Properties predicted by machine learning for possibly hypothetical materials:

ML-r2SCAN+U+rVV10 and PBEsol+U run on HgFe2Br8 [C2/m] finished: real part of the refractive index = 2.18
ML-HSEsol, of the electrons alone, at long wavelengths run on CdCaS2 [R-3m] finished: real part of the refractive index = 2.34
ML-r2SCAN and HSE06 run on GdSc₁₅O₂₄ [C2, No. 5] finished: real part of the refractive index = 1.97
ML-HSE06 run on ZnMg₂BaS₄ [P3m1, No. 156] finished: real part of the refractive index = 2.13